Estimates, from a fitted model

Columns: ML-estimated energy gap [eV]; ML-estimated thermal conductivity [W/m·K]; ML-estimated dielectric constant; ML-estimated bulk modulus [gigapascals]
Sm1.6Er0.4S3: 2.10 1.31 19.5 81
Ca3F3BiS3: 1.84 1.42 22.9 59
Li2Ni3P4O13.92S0.08: 4.79 4.02 7.0 93
B6As0.95P0.05: 3.35 52 7.6 159
LaMg2TaN4: 2.69 4.29 19.1 125
Cd3As1.48P0.52: 0.16 1.52 22.0 58
CaSe0.92S0.08 (No. 194): 3.89 6.0 10.3 52
Sm(AgTe)3: 0.64 0.436 17.2 44.4
AsErMnO (P4/nmm): 0.94 3.91 18.8 78
LaMg2H7Pd0.98Mn0.02: 0.97 4.02 16.6 61
Te3TcO8: 2.53 1.95 20.5 43.5
Zn0.4Fe0.6Ga2S4: 2.24 2.47 9.6 56
Ga2SF12: 7.83 1.74 4.71 20.8
Mo0.94P0.06O2: 1.19 9.8 17.9 227
Sr0.25Ba1.75ZnSe3: 2.62 0.83 12.5 42.0
I2O7: 3.11 5.6 7.6 28.2
BCdNa3S4: 3.19 1.13 8.7 27.2
BaCu3PbTe4: 0.64 0.61 18.7 39.4
Cs2SnBr3F3: 3.52 0.65 6.5 12.5
RbTa0.04Nb0.96O3: 3.36 2.37 84 86
K2As3Cl7O9: 3.62 1.24 5.8 12.7
Ta2PbP2O11: 3.80 2.25 34.3 79
YGeTe0.09S2.91: 2.26 1.50 12.0 46.8
Cs0.95K0.05CeP2S6: 2.57 0.90 8.9 22.5